compound & space group & functional & hole mass [m_e] \\
\hline
Bi$_8$B$_{12}$I$_3$Br$_9$ & P2/c, No. 13 & ML-r2SCAN+rVV10 & 0.78 \\